Properties predicted by machine learning for real and hypothetical materials (not calculations):

The (01-15) surface plane of Tl2TeS2 [R-3m] (from the bulk band edges) was studied in ML-r2SCAN+rVV10, where its E_vac − E_VBM equals 4.87 eV.

The (112) surface plane of TiNbIn2H3O9 [P21/m] (from the bulk band edges) was studied in ML-HSE06 hybrid DFT, where its E_vac − E_VBM equals 8.09 eV.

Within ML-HSE06 hybrid DFT, the (110) surface plane of Na3Pr2YO6 [C2/c] (from the bulk band edges) (remark: 4f levels left out) is found to have an E_vac − E_VBM of 5.12 eV.

Within ML-HSE06 hybrid DFT, the (001) surface plane of Cd2SiO4 [P21/c] (from the bulk band edges) is found to have an E_vac − E_VBM of 7.24 eV.